Estimates, from a fitted model

Columns: ML-estimated band gap [eV]; ML-estimated formation enthalpy per atom [eV/atom]; ML-estimated melting temperature [kelvins]; ML-estimated highest Γ-point phonon frequency [cm⁻¹]; ML-estimated volume per atom [Å³]
Eu2Sn6Sb3H9O9 = 1.39 -1.12 766 1884 16.6
KLuSe2 (potassium lutetium selenide) (R-3m) = 3.29 -1.94 1744 189 28
CaMnH3N3 (R-3) = 1.95 -0.50 933 3125 10.2
Ca0.06TlI3Au0.94 = 1.08 -0.39 639 182 37
Sr2SnO3F2 = 4.29 -3.12 1845 715 14.8
InSb2Se4Cl = 1.37 -0.47 861 240 27
LiPSe2 = 1.55 -0.63 766 435 21
Nb3As2O9 = 2.43 -2.35 1324 916 13.0